tetragonal PaCo5Be2 (112) [P4/mmm] was studied in ML-RPBE, where its ΔE_H (RPBE) equals -0.62 eV.
orthorhombic Al2Si (013) [Pnma] was studied in ML-RPBE, where its ΔE_Cl (RPBE) equals -1.24 eV.
orthorhombic Cu14ZnAl (102) [Amm2] was studied in ML-r²SCAN, where its E_ads(S) from r2SCAN equals -1.70 eV.
Within ML-RPBE, triclinic ZrNb7 (100) [P1] is found to have a ΔE_O (RPBE) of -2.44 eV.
Within ML-r²SCAN, monoclinic CoOsGe2 (100) [P21] is found to have an E_ads(H) from r2SCAN of -0.35 eV.
The (221) surface of HfSr [P4/mmm] was studied in ML-RPBE, where its ΔE_H (RPBE) equals -0.68 eV.
cubic Sr2CaUPt6 (100) [F-43m] was studied in ML-r²SCAN, where its E_ads(S) from r2SCAN equals -2.65 eV.
The (100) surface of Ru3PdZn4 [I4/mmm] was studied in an ML model of the study of adsorption in HSE06+D4 (starting from r2SCAN's structures), where its ΔE_ads of H (HSE06-D4) equals -0.83 eV.